- monoclinic CaVCdPO7 (C2/m): ML-r²SCANh ε_inf 3.4